Surrogate-model predictions for materials that may not exist (not first-principles results).

## RuSb on 3C-SiC(110)
ML-r2SCAN with HSE06 band edges results
remark: this method failed a lab check
electron Schottky barrier: 0.59 eV

## CaSi/diamond (100)
ML-r2SCAN with HSE06 band edges results
remark: this method failed a lab check
electron Schottky barrier: 4.17 eV

## Ti3Au/AlGaN2 (0001)
ML-r2SCAN with HSE06 band edges results
remark: this method failed a lab check
electron Schottky barrier: 0.76 eV

## MnAs on ZnO(0001)
ML-r2SCAN with HSE06 band edges results
remark: this method failed a lab check
electron Schottky barrier: 0.05 eV

## EuSi2 on Si(111)
ML-r2SCAN with HSE06 band edges results
remark: this method failed a lab check
electron Schottky barrier: 0.54 eV

## Mo on F-terminated diamond(001)
ML-r2SCAN with HSE06 band edges results
remark: this method failed a lab check
electron Schottky barrier: 0.90 eV

## Ta2Ni/ZnO (000-1)
ML-r2SCAN with HSE06 band edges results
remark: this method failed a lab check
electron Schottky barrier: 0.09 eV

## AuAl2 on GaN(0001)
ML-r2SCAN with HSE06 band edges results
remark: this method failed a lab check
electron Schottky barrier: 0.50 eV

## W2B/Ge (100)
ML-r2SCAN with HSE06 band edges results
remark: this method failed a lab check
electron Schottky barrier: 0.56 eV

## RhSn2/CdSe (0001)
ML-r2SCAN with HSE06 band edges results
remark: this method failed a lab check
electron Schottky barrier: -0.08 eV

## VP4/ZnO (000-1)
ML-r2SCAN with HSE06 band edges results
remark: this method failed a lab check
electron Schottky barrier: 0.29 eV

## ZrPt3/H-terminated diamond (100)
ML-r2SCAN with HSE06 band edges results
remark: this method failed a lab check
electron Schottky barrier: 4.75 eV